These calculated values have been blurred a little, so none is exact

approximate r2SCAN run on GaAs, Ga-site Zn with an adjacent Ga vacancy carrying total charge -4, zinc-blende (remark: The guest and the vacancy have formal charges of one sign, so they may repel, and be kept together only by the definition) finished: diffusion barrier (in all three dimensions) = 1.89 eV
approximate HSE06 run on 4H-SiC, first-neighbour pair formed by a vacancy on the C sublattice and Ge at a site normally held by Si finished: 0/-1 level relative to the VBM = 2.41 eV